Machine-learning estimates, not calculations

At the estimated r2SCAN+rVV10 level, hexagonal AuSn(0001) on tetragonal TiAl(101) shows an ideal work of separation (W_sep) of 2.8 J/m2.
At the estimated r2SCAN+rVV10 level, monoclinic Pt3Si(110) on cubic ZrIr3(111) shows an ideal work of separation (W_sep) of 4.7 J/m2.
At the estimated r2SCAN+rVV10 level, tetragonal NbAs(001) on cubic ZnS(110) (remark: this method failed a lab check: work of separation) shows an ideal work of separation (W_sep) of 2.1 J/m2.
At the estimated r2SCAN+rVV10 level, Zr(0001) on KBr(110) (remark: this method failed a lab check: a work of adhesion's change between two substrates) shows a separation work of 0.7 J/m2.
At the estimated r2SCAN+rVV10 level, orthorhombic Ir2Si(100) on orthorhombic BaZnF4(110) (remark: this method failed a lab check: work of separation) shows an ideal work of separation (W_sep) of 0.7 J/m2.
According to estimated r2SCAN+rVV10, fcc Cu(111) on zircon-type NbBO4(110) (remark: this method failed a lab check: work of separation) has an ideal work of separation (W_sep) of 0.9 J/m2.
According to estimated r2SCAN+rVV10, cubic SrZrO3(110) on tetragonal MgSiAs2(101) has an ideal work of separation (W_sep) of 1.1 J/m2.
At the estimated r2SCAN+rVV10 level, cubic SrS(100) on zinc-blende AlSb(100) shows an ideal work of separation (W_sep) of 0.8 J/m2.
According to estimated r2SCAN+rVV10, P-4m2 AlGaAs2(100) [zincblende (110)] on Fm-3m Li3Sb(110) has an ideal work of separation (W_sep) of 0.9 J/m2.
At the estimated r2SCAN+rVV10 level, Fm-3m LuS(100) on I4/mmm Bi2O2Se(101) (remark: this method failed a lab check: work of separation) shows an ideal work of separation (W_sep) of 1.6 J/m2.
At the estimated r2SCAN+rVV10 level, fluorite-type NiSi2(111) on fluorite CaF2(111) (remark: this method failed a lab check: work of separation) shows an ideal work of separation (W_sep) of 0.4 J/m2.
At the estimated r2SCAN+rVV10 level, cubic CeO2(110) on orthorhombic BaB2Se6(001) shows an ideal work of separation (W_sep) of 0.4 J/m2.
According to estimated r2SCAN+rVV10, bcc Ta(100) on cubic NaCl(110) (remark: this method failed a lab check: work of separation) has an ideal work of separation (W_sep) of 0.8 J/m2.
At the estimated r2SCAN+rVV10 level, orthorhombic Sb2Se3(100) on tetragonal Ba3TiS5(001) shows an ideal work of separation (W_sep) of 0.5 J/m2.
At the estimated r2SCAN+rVV10 level, P63/mmc Sr(0001) on I4/mcm Cr5B3(112) shows an ideal work of separation (W_sep) of 2.5 J/m2.
At the estimated r2SCAN+rVV10 level, L12 VIr3(100) on rhombohedral Sb2Te2Se(0001) (remark: this method failed a lab check: work of separation) shows an ideal work of separation (W_sep) of 2.1 J/m2.